A fitted model's guesses for materials that may not exist (not calculations).

When Rb2ZrMn3MoIrO10 in P4_2nm is calculated with ML-r²SCAN+U and HSE06, the static k value is 16.6. When a-Ga-S-Ge (29 at.% S and 15 at.% Ge, balance Ga) is calculated with an ML model of a learned potential, the density ρ is 4.23 g/cc. We ran ML-r2SCAN meta-GGA on amorphous Al70Y30 oxide (remark: a learned potential made the glass) and found that its dielectric constant κ (static) is 11.5. When Ag2Sb2TeSe3 in C2 is calculated with ML-r2SCAN meta-GGA, the average lattice thermal conductivity κL at room temperature without isotope scattering (Boltzmann transport equation, r2SCAN) is 0.41 W/(m K). When a-Se-As-Ge (26 at.% As and 11 at.% Ge, balance Se) is calculated with ML-r²SCAN+rVV10 (remark: a learned potential made the glass), the formation energy E_f is -0.09 eV/atom. We ran ML-r²SCAN+rVV10 on Gd3NbO7(100) grown on InNbO4(010) (remark: this method failed a lab check) and found that its interface separation energy is 1.59 J/m2. We ran ML-r2SCAN meta-GGA on the (110) surface plane of Ba9Y2O12 in Cmcm and found that its surface energy γ is 0.59 J/m2. When the CdSe/Cd0.375Mg0.625S0.375Te0.625 heterojunction on a (001) InAs0.625Sb0.375 substrate is calculated with ML-HSE06 with spin–orbit coupling (remark: this method failed a lab check), the barrier height for holes going from the first layer to the second layer is -0.15 eV. We ran ML-r2SCAN meta-GGA on NaLiPuS3 in P2_1/m and found that its ΔHf is -1.65 eV/atom. When BeGa2N2 in P3m1 is calculated with ML-r2SCAN meta-GGA, the electron effective mass is 0.31 m_0. We ran ML-r²SCAN+rVV10 on a-Sn-Mg-Zn-O (cation ratio Sn:Mg:Zn = 61:20:19) (remark: a learned potential made the glass) and found that its E is 125 GPa. We ran ML-r2SCAN meta-GGA on crystalline Hf3CrC4 on amorphous Al2O3 with 2 O/nm² between them (remark: a learned potential made the glass; this method failed a lab check) and found that its effective work function is 3.82 eV. We ran ML-r²SCAN with HSE06's shift on a-Hf-La-Al-O (cation ratio Hf:La:Al = 58:28:14) (remark: a learned potential made the glass; this method failed a lab check) and found that its estimated Tauc gap is 5.56 eV. When Cd3TiO2(BO3)2 in C2/m is calculated with ML-r2SCAN meta-GGA, the static k value is 21.6. When Sr5Ca5Zn2Ga8 in P4/mmm is calculated with ML-r2SCAN meta-GGA, the shear modulus is 23.3 GPa. When Cs4ZrSe4 in I-42m is calculated with ML-r²SCAN+rVV10, the electron effective mass is 1.17 m_0. We ran ML-r²SCAN+U on Ca and Ge on each other's sites in Ca3Mg2Ge12W3O32 in Pmm2 (charge: 0) and found that its energy cost of swapping two nearby atoms is 1.71 eV. We ran ML-r2SCAN meta-GGA on the a-Al2O3–largely disordered Pt3Y interface (remark: a learned potential made the glass) and found that its rigid work of separation is 2.65 J/m2. When the a-Ga0.5Si0.5O1.07N0.46/GaN interface is calculated with ML-r²SCAN with hybrid band edges (remark: a learned potential made the glass; this method failed a lab check), the electron barrier height is 1.72 eV. We ran ML-r2SCAN meta-GGA on Hf5MgAu4 in P4/mmm and found that its Drude plasma energy ħΩ_p is 4.35 eV. When VSbO5 in P-1 is calculated with ML-r2SCAN meta-GGA, the estimated bandgap energy is 2.28 eV. We ran ML-r2SCAN meta-GGA on the (001) surface plane of Ce4Ni6Ir23 in C2/m and found that its surface energy γ is 2.23 J/m2. We ran ML-r²SCAN with hybrid band edges on amorphous Y2Zn2O5 on 4H-SiC (remark: a learned potential made the glass; this method failed a lab check) and found that its electron barrier height is -0.93 eV. When the single-layer GeSe/graphite interface is calculated with ML-r²SCAN+rVV10 with HSE06 band edges (remark: this method failed a lab check), the φBn is 1.40 eV. We ran ML-r2SCAN meta-GGA on the (331) surface plane of Ac2GaAlO6 in Fm-3m (from the bulk band edges) and found that its VBM depth below vacuum is 6.21 eV. We ran ML-r2SCAN meta-GGA on the (311) surface plane of Mg2Ru2Sn in P4/mbm and found that its work function is 4.06 eV. When DyGa3Se6 in C2/c (300 K) is calculated with ML-r2SCAN meta-GGA, the kL (no isotope scattering) is 1.16 W/(m K). When the Ho_Cd defect in Cd3ZnTe4 in I-42m is calculated with an ML model of the study of a defect (r²SCAN+rVV10, against HSE06's band edges) (remark: further charges may be stable), the defect formation enthalpy at mid-gap EF under the growth conditions most favourable to the defect is 1.00 eV. We ran ML-r²SCAN+rVV10 on In2SiSe in I-42d and found that its electron effective mass is 0.074 m_0. We ran ML-r²SCAN with HSE06 band edges on the Vac_O defect in In2Hf2O7 in C2/m (at the chemical potential limit most favorable to the defect) (remark: further charges may be stable) and found that its midgap formation energy is 0.17 eV. When Co2IBr3 in P222_1 is calculated with ML-r²SCAN+U+rVV10, the electron effective mass is 18.4 m_0. We ran ML-r2SCAN meta-GGA on Hf5Zn3 in I4/m and found that its shear modulus is 49 GPa.